* Mn2ZnAg2O6 (C2/m, #12): ML-r2SCAN+U spacing between the uppermost valence band and the next one of like spin 0.226 eV
* MnBa2Ge2O7I (P4bm, #100): ML-r2SCAN+U spacing between the uppermost valence band and the next one of like spin 0.001 eV
* Mn2Fe3SbAs6O24 (R3, #146): ML-r2SCAN+U spacing between the uppermost valence band and the next one of like spin 0.018 eV
* YCeH2F4 (P-6m2, #187): ML-r2SCAN+rVV10 spacing between the uppermost valence band and the next one of like spin 0.101 eV
* V5ScSr4O15 (C2/m, #12): ML-r2SCAN+U spacing between the uppermost valence band and the next one of like spin 0.016 eV
* PuAcK2O6 (Pbam, #55): ML-DFT-r2SCAN spacing between the uppermost valence band and the next one of like spin 0.008 eV
* SrTlFeF7 (Cc): ML-r2SCAN+U spacing between the uppermost valence band and the next one of like spin 0.086 eV
* PaSb3Mo2Br18 (C2/c): ML-r2SCAN+U+rVV10 spacing between the uppermost valence band and the next one of like spin 0.013 eV
* ReK4O5 (P-1, #2): ML-DFT-r2SCAN spacing between the uppermost valence band and the next one of like spin 0.686 eV
* BaFeC2O6 (P-1, #2): ML-r2SCAN+U spacing between the uppermost valence band and the next one of like spin 1.186 eV
* NpCs2Br5I (I4mm, #107): ML-r2SCAN+rVV10 spacing between the uppermost valence band and the next one of like spin 0.000 eV
* C11H10Cl2N2NiO (P-1, #2): ML-r2SCAN+rVV10 spacing between the uppermost valence band and the next one of like spin 0.081 eV
* Co5Zn3V2Mg6O20 (P1, #1): ML-r2SCAN+U spacing between the uppermost valence band and the next one of like spin 0.058 eV
* VPbCl6 (P-31c, #163): ML-r2SCAN+U+rVV10 spacing between the uppermost valence band and the next one of like spin 0.018 eV
* CrHgY3S7 (P63, #173): ML-DFT-r2SCAN spacing between the uppermost valence band and the next one of like spin 0.006 eV
* AlCuHg2Sr2O6 (Pmc21, #26): ML-r2SCAN+U spacing between the uppermost valence band and the next one of like spin 0.006 eV
* ReBa2F8 (C2/m, #12): ML-DFT-r2SCAN spacing between the uppermost valence band and the next one of like spin 0.020 eV
* Ca3Fe3NbSi2O14 (P321): ML-r2SCAN+U spacing between the uppermost valence band and the next one of like spin 0.016 eV
* CrSrP2O7 (P21/c, #14): ML-r2SCAN+U spacing between the uppermost valence band and the next one of like spin 0.000 eV
* Tl2NiMnF6 (Fm-3m): ML-r2SCAN+U spacing between the uppermost valence band and the next one of like spin 0.067 eV
* Sc4Mo3Cs4O17 (C2/m, #12): ML-DFT-r2SCAN spacing between the uppermost valence band and the next one of like spin 0.016 eV
* FeTl3I5 (Pmma, #51): ML-r2SCAN+U+rVV10 spacing between the uppermost valence band and the next one of like spin 0.008 eV
* PuMgYBaO6 (I-4, #82): ML-DFT-r2SCAN spacing between the uppermost valence band and the next one of like spin 0.037 eV
* MnRaSn2O6 (P1): ML-r2SCAN+U spacing between the uppermost valence band and the next one of like spin 0.304 eV